Machine-learning estimates, not calculations

formula	case	functional	remark	transition level below conduction band (+3/+1) [eV]
monoclinic ZrO2	one Si atom in place of a host O atom in the first coordination shell of Cl occupying one O site	ML-predicted HSE06	shallow levels aren't counted	2.44